# Estimates from a network trained on simulations for materials that may not exist (not first-principles results)

| formula | space group | method | valence-band spin splitting [meV] |
|---|---|---|---|
| Ge9H10P4O2 | No. 2 | ML-r2SCAN + SOC | 0.00 |